# Surrogate-model predictions for materials that may not exist

When Si0.11Sb0.3Te0.46S0.13 glass is calculated with ML-HSE06 (remark: a learned potential made the glass), the estimated gap without tail states is 1.6 eV. When La0.53Si0.24Al0.23O1.62 glass is calculated with ML-r2SCAN (remark: a learned potential made the glass), the estimated gap with tail states is 4.3 eV. When Si0.71Y0.22Ta0.07O1.93 glass is calculated with ML-HSE06 (remark: a learned potential made the glass), the estimated gap with tail states is 5.6 eV. When silicon magnesium oxynitride glass (Mg/(Si+Mg) = 0.04, N/(N+O) = 0.18) is calculated with ML-HSE06 (remark: a learned potential made the glass), the estimated gap with tail states is 4.9 eV. When amorphous Sr₁₅.₆Si₁₁Ta₇.₂Al₄.₂O₆₂ is calculated with ML-r2SCAN (remark: a learned potential made the glass), the estimated gap with tail states is 4.2 eV. We ran ML-HSE06 on Ge0.38Si0.14Te0.22Se0.26 glass (remark: a learned potential made the glass) and found that its estimated gap without tail states is 1.6 eV. We ran ML-HSE06 on Ge0.27As0.19Se0.09S0.45 glass (remark: a learned potential made the glass) and found that its estimated gap without tail states is 2.4 eV. We ran ML-r2SCAN on amorphous As67Ta33 oxynitride with 14% N (remark: a learned potential made the glass) and found that its estimated gap with tail states is 2.7 eV. When silicon scandium oxynitride glass (Sc/(Si+Sc) = 0.49, N/(N+O) = 0.34) is calculated with ML-HSE06 (remark: a learned potential made the glass), the estimated gap with tail states is 4.2 eV. When Si0.12As0.24Te0.64 glass is calculated with ML-HSE06 (remark: a learned potential made the glass), the estimated gap without tail states is 1.5 eV. When amorphous As22Mn15Te63 is calculated with ML-r²SCAN+D3 (remark: a learned potential made the glass), the estimated gap without tail states is 1.1 eV. When amorphous Si50Al26Ta24 oxynitride with 36% N is calculated with ML-r2SCAN (remark: a learned potential made the glass), the estimated gap with tail states is 2.6 eV. When Ge0.14Si0.09Te0.71S0.06 glass is calculated with ML-r²SCAN+D3 (remark: a learned potential made the glass), the estimated gap without tail states is 1.1 eV. When As0.34Sb0.07S0.59 glass is calculated with ML-HSE06 (remark: a learned potential made the glass), the estimated gap without tail states is 2.6 eV. We ran ML-HSE06 on Sc0.61Si0.3La0.09O1.65 glass (remark: a learned potential made the glass) and found that its estimated gap with tail states is 5.5 eV. When amorphous Sb18Ge14Se68 is calculated with ML-r²SCAN+D3 (remark: a learned potential made the glass), the estimated gap without tail states is 1.6 eV. We ran ML-HSE06 on amorphous Y51Al42As7 oxide (remark: a learned potential made the glass) and found that its estimated gap with tail states is 5.0 eV. When Sb0.71Te0.29 glass is calculated with ML-HSE06 (remark: a learned potential made the glass), the estimated gap without tail states is 1.1 eV. When Bi0.26Ge0.16As0.09Se0.49 glass is calculated with ML-r²SCAN+D3 (remark: a learned potential made the glass), the estimated gap without tail states is 1.5 eV. We ran ML-r2SCAN on amorphous Al63S37 oxynitride with 39% N (remark: a learned potential made the glass) and found that its estimated gap with tail states is 3.1 eV. We ran ML-HSE06 on Ga0.08As0.2Sb0.24Se0.48 glass (remark: a learned potential made the glass) and found that its estimated gap without tail states is 1.8 eV. We ran ML-HSE06 on amorphous Ge₃₀.₁Sr₄.₉O₆₅ (remark: a learned potential made the glass) and found that its estimated gap with tail states is 4.5 eV. When amorphous As20Si3Sb4S60Se13 is calculated with ML-r²SCAN+D3 (remark: a learned potential made the glass), the estimated gap without tail states is 1.9 eV. We ran ML-r²SCAN+D3 on Ga0.06Si0.08Te0.08Se0.78 glass (remark: a learned potential made the glass) and found that its estimated gap without tail states is 1.4 eV.